Surrogate-model predictions

[ML-predicted r2SCAN+rVV10] ScPt3(100) (Pm-3m) on Ba3SnO(110) (Pm-3m): work of separation = 1.58 J/m²
[ML-predicted r2SCAN+rVV10] NbFeSb(110) (F-43m) on MnPS3(001) (C2/m): work of separation = 1.07 J/m²
[ML-predicted r2SCAN+rVV10] Yb(100) (Fm-3m) on MoB2(10-14) (R-3m): work of separation = 2.56 J/m²
[ML-predicted r2SCAN+rVV10] Pa(110) (I4/mmm) on CuS(0001) (P63/mmc): work of separation = 4.67 J/m²
[ML-predicted r2SCAN+rVV10] R-3m B13C2(0001) on Pm-3m ZrRh3(111): work of separation = 5.57 J/m²
[ML-predicted r2SCAN+rVV10] ZrN(100) (Fm-3m) on Ni(111) (Fm-3m): work of separation = 3.02 J/m²
[ML-predicted r2SCAN+rVV10] RuO2(110) (P42/mnm) on ZrRh3(100) (Pm-3m): work of separation = 3.53 J/m²
[ML-predicted r2SCAN+rVV10] Ag(111) (Fm-3m) on WSe2(0001) (P63/mmc) (remark: this method failed a lab check: work of separation): work of separation = 0.7 J/m²
[ML-predicted r2SCAN+rVV10] FeNi3(111) (Pm-3m) on TiSi2(010) (Cmcm): work of separation = 4.37 J/m²
[ML-predicted r2SCAN+rVV10] Zn(0001) on Zr-ended Zr2SnC(0001) (211 MAX structure) (remark: this method has passed no lab check, and failed one on pairs that react): work of separation = 3.04 J/m²
[ML-predicted r2SCAN+rVV10] CuS(0001) (P63/mmc) on Ti3Al(0001) (P63/mmc): work of separation = 4.36 J/m²
[ML-predicted r2SCAN+rVV10] Pm-3m ScRh3(110) on R-3m SnSb2Te4(0001) (remark: this method failed a lab check: work of separation): work of separation = 2.62 J/m²
[ML-predicted r2SCAN+rVV10] Ti(0001) on top of LiGaO2(100) (remark: this method failed a lab check: a work of adhesion's change between two substrates): work of separation = 3.02 J/m²
[ML-predicted r2SCAN+rVV10] P4/mmm TiAlN2(001) [rock salt (100)] on I4/mcm Ta2B(001): work of separation = 4.15 J/m²
[ML-predicted r2SCAN+rVV10] GdTaO4(001) (P2/c) on GaP(110) (F-43m): work of separation = 0.69 J/m²
[ML-predicted r2SCAN+rVV10] FeSn(0001) (P6/mmm) on PdCu3(110) (Pm-3m): work of separation = 3.02 J/m²
[ML-predicted r2SCAN+rVV10] CuAl2(110) (I4/mcm) on HfO2(10-1) (P21/c) (remark: this method failed a lab check: work of separation): work of separation = 1.3 J/m²
[ML-predicted r2SCAN+rVV10] Pm-3m TmIn3(100) on Immm K2PtS2(001) (remark: this method failed a lab check: work of separation): work of separation = 0.43 J/m²
[ML-predicted r2SCAN+rVV10] Nb2GaC(0001) (P63/mmc) on CuGaSe2(101) (I-42d) (remark: this method failed a lab check: work of separation): work of separation = 2.87 J/m²
[ML-predicted r2SCAN+rVV10] HfO2(100) (P42/nmc) on CuBS2(101) (I-42d): work of separation = 1.01 J/m²
[ML-predicted r2SCAN+rVV10] P-3m1 NiTe2(0001) on C2/m Y2Si2O7(110) (remark: this method failed a lab check: work of separation): work of separation = 0.44 J/m²
[ML-predicted r2SCAN+rVV10] Fm-3m CoSi2(111) on P4bm Ba2TiSi2O8(100) (remark: this method failed a lab check: work of separation): work of separation = 1.03 J/m²
[ML-predicted r2SCAN+rVV10] TaNi2(112) (I4/mmm) on Al(100) (Fm-3m): work of separation = 4.12 J/m²
[ML-predicted r2SCAN+rVV10] NiS(02-21) (R3m) on SrMg(110) (Pm-3m): work of separation = 2.52 J/m²
[ML-predicted r2SCAN+rVV10] CoAl(110) (Pm-3m) on Cu3TaSe4(110) (P-43m) (remark: this method failed a lab check: work of separation): work of separation = 1.16 J/m²
[ML-predicted r2SCAN+rVV10] TaO2(100) (P42/mnm) on Cs2O(0001) (R-3m) (remark: this method failed a lab check: work of separation): work of separation = 0.6 J/m²
[ML-predicted r2SCAN+rVV10] I4/mmm Pt2Si(100) on C2/c Ba2ZnO3(001) (remark: this method failed a lab check: work of separation): work of separation = 1.52 J/m²
[ML-predicted r2SCAN+rVV10] LaSe(100) (Fm-3m) on AlB2(10-11) (P6/mmm): work of separation = 1.88 J/m²
[ML-predicted r2SCAN+rVV10] W5Si3(101) (I4/mcm) on TaIr3(111) (Pm-3m): work of separation = 5.2 J/m²
[ML-predicted r2SCAN+rVV10] Y3Ge5(011) (Fdd2) on ZrIr3(100) (Pm-3m): work of separation = 4.59 J/m²
[ML-predicted r2SCAN+rVV10] P63/mmc Zr2InN(0001) on Pm-3m FeCo(110): work of separation = 4.7 J/m²
[ML-predicted r2SCAN+rVV10] Pm-3m CoGa(111) on P4/nmm HfSiS(001): work of separation = 1.82 J/m²